Estimated by a model fitted to DFT

Task: estimate the ML-r²SCAN+rVV10 result for a Zr₂InN(0001)/ThNi₂(101̄0) stack.
Answer: work of separation 4.6 J m-2

Q: What does ML-r²SCAN+rVV10 give for I4/mmm Rb2HgO2(001) on I-42m Cu2CdSnS4(001)?
A: The work of separation is 0.3 J m-2.

Task: estimate the ML-r²SCAN+rVV10 result for an In(001)/V₂C(110) stack.
Answer: work of separation 3.3 J m-2

Q: What does ML-r²SCAN+rVV10 give for Im-3m Ta(100) on F-43m NbFeSb(110) (remark: this method failed a lab check: work of separation)?
A: The work of separation is 3.4 J m-2.

Q: What does ML-r²SCAN+rVV10 give for a V₃Si(100)/Nb₃S₄(112̄0) stack?
A: The work of separation is 2.2 J m-2.

Q: What does ML-r²SCAN+rVV10 give for an AlB₂(0001)/Ba₂ZrS₄(001) stack (remark: this method failed a lab check: work of separation)?
A: The work of separation is 0.8 J m-2.

Q: What does ML-r²SCAN+rVV10 give for a PaAs₂(001)/CsHgF₃(100) stack (remark: this method failed a lab check: work of separation)?
A: The work of separation is 2.7 J m-2.

Task: estimate the ML-r²SCAN+rVV10 result for a Ta₂C(011̄1)/Rh₂P(110) stack.
Answer: work of separation 3.9 J m-2

Task: estimate the ML-r²SCAN+rVV10 result for Rh(111) on ZrSi(210) (FeB structure) (remark: this method has passed no lab check, and failed one on pairs that react).
Answer: work of separation 4.4 J m-2

Task: estimate the ML-r²SCAN+rVV10 result for a PtSn(101̄0)/rhombohedral LaAlO₃(011̄2) stack (remark: this method failed a lab check: work of separation).
Answer: work of separation 1.2 J m-2

Task: estimate the ML-r²SCAN+rVV10 result for a V₃Si(110)/TaC(100) stack.
Answer: work of separation 3.7 J m-2

Task: estimate the ML-r²SCAN+rVV10 result for a PdCoO₂(0001)/MgBr₂(0001) stack (remark: this method failed a lab check: work of separation).
Answer: work of separation 1 J m-2

Q: What does ML-r²SCAN+rVV10 give for a Co₂FeAl(111)/Li₂S(111) stack (remark: this method failed a lab check: work of separation)?
A: The work of separation is 1.7 J m-2.

Q: What does ML-r²SCAN+rVV10 give for a Bi₄Se₃(0001)/SrPd₂(111) stack?
A: The work of separation is 1.3 J m-2.

Task: estimate the ML-r²SCAN+rVV10 result for a Co₂MnSi(111)/K₂Te(111) stack (remark: this method failed a lab check: work of separation).
Answer: work of separation 0.8 J m-2

Q: What does ML-r²SCAN+rVV10 give for a TmIn₃(100)/hexagonal MoTe₂(0001) stack (remark: this method failed a lab check: work of separation)?
A: The work of separation is 0.8 J m-2.

Task: estimate the ML-r²SCAN+rVV10 result for an YVO₄(110)/YPO₄(110) stack.
Answer: work of separation 1.4 J m-2

Q: What does ML-r²SCAN+rVV10 give for R-3 Y6WO12(01-12) on R-3m MgCN2(01-12)?
A: The work of separation is 1 J m-2.

Task: estimate the ML-r²SCAN+rVV10 result for P63/mmc Ti2GaN(0001) on I4/mmm TiAl3(001).
Answer: work of separation 4.5 J m-2

Task: estimate the ML-r²SCAN+rVV10 result for a BaSiF₆(101̄0)/Y₂Ti₂O₇(100) stack.
Answer: work of separation 0.9 J m-2

Q: What does ML-r²SCAN+rVV10 give for a NbAs(001)/Ta₂B(101) stack?
A: The work of separation is 4.5 J m-2.

Task: estimate the ML-r²SCAN+rVV10 result for a ZnGa₂O₄(110)/LiH(100) stack.
Answer: work of separation 1.1 J m-2

Task: estimate the ML-r²SCAN+rVV10 result for Pbcn Mo2C(010) on Pmc21 AlGaN2(010) [wurtzite (10-10)] (remark: this method failed a lab check: work of separation).
Answer: work of separation 3.2 J m-2

Task: estimate the ML-r²SCAN+rVV10 result for a CoB(001)/Ta₃N₅(001) stack (remark: this method failed a lab check: work of separation).
Answer: work of separation 2.7 J m-2

Task: estimate the ML-r²SCAN+rVV10 result for a PdSi(011)/Ga₂Te₅(100) stack (remark: this method failed a lab check: work of separation).
Answer: work of separation 0.8 J m-2

Task: estimate the ML-r²SCAN+rVV10 result for a PdCoO₂(011̄5)/YSe(100) stack.
Answer: work of separation 2.8 J m-2

Q: What does ML-r²SCAN+rVV10 give for a Ti₈C₅(011̄2)/FeAl₃Si₂(001) stack?
A: The work of separation is 3.6 J m-2.

Task: estimate the ML-r²SCAN+rVV10 result for a LaB₆(111)/Sb₂Te(0001) stack.
Answer: work of separation 0.6 J m-2

Task: estimate the ML-r²SCAN+rVV10 result for an Ir(111)/TaSe₃(101̄) stack.
Answer: work of separation 1 J m-2

Q: What does ML-r²SCAN+rVV10 give for a PrCd(100)/TiGa₃(101) stack?
A: The work of separation is 2.7 J m-2.

Task: estimate the ML-r²SCAN+rVV10 result for a Mo₃Ga(111)/NdB₆(111) stack.
Answer: work of separation 3 J m-2

Task: estimate the ML-r²SCAN+rVV10 result for a Co₂MnSn(110)/NiFe₂O₄(100) [spinel (110)] stack (remark: this method failed a lab check: work of separation).
Answer: work of separation 2.2 J m-2